Surrogate-model predictions

* 4H-SiC [P63mc], P on Si's site next to Pt on Si's site: estimated HSE06 E_bind (> 0 is attractive) for neutral pair from neutral constituents 2.26 eV